Estimates for ideal, clean interfaces

tetragonal TaP(103)/tetragonal HfH₂(112) interface | estimated r2SCAN+rVV10 | work of separation 2.76 J/m2
hexagonal MoC(101̄0)/tetragonal Y₂BiO₂(103) interface | estimated r2SCAN+rVV10 | work of separation 1.59 J/m2
cubic LuMg(110)/M-LiTa₃O₈(110) interface | estimated r2SCAN+rVV10 (remark: this method failed a lab check: work of separation) | work of separation 2.42 J/m2
Zn(0001) on top of WSi-terminated W₅Si₃(110) | estimated r2SCAN+rVV10 (remark: this method has passed no lab check, and failed one on pairs that react) | work of separation 3.1 J/m2
cubic ScPt(110)/hexagonal ZrNi₃(0001) interface | estimated r2SCAN+rVV10 | work of separation 3.44 J/m2
TiAl(101) on In2O3(01−12) (corundum structure) | estimated r2SCAN+rVV10 (remark: this method failed a lab check: a work of adhesion's change between two substrates) | work of separation 3.21 J/m2
orthorhombic Nb₂C(100)/D022 NbGa₃(101) interface | estimated r2SCAN+rVV10 | work of separation 3.63 J/m2
cubic YMg(100)/sodalite-type Ca₄Al₆O₁₃(100) interface | estimated r2SCAN+rVV10 (remark: this method failed a lab check: work of separation) | work of separation 1.61 J/m2
cubic Pd₁₆S₇(110)/CsCl-type NdCd(110) interface | estimated r2SCAN+rVV10 | work of separation 3.34 J/m2
Fd-3m LaPt2(111) on Pnma SrCaGe(001) | estimated r2SCAN+rVV10 (remark: this method failed a lab check: work of separation) | work of separation 1.8 J/m2
Pm-3m NdCd(110) on Pnma ZrGe(001) | estimated r2SCAN+rVV10 | work of separation 2.05 J/m2
Sr(111) on top of B-terminated ZrB₂(0001) | estimated r2SCAN+rVV10 (remark: this method has passed no lab check, and failed one on pairs that react) | work of separation 3.25 J/m2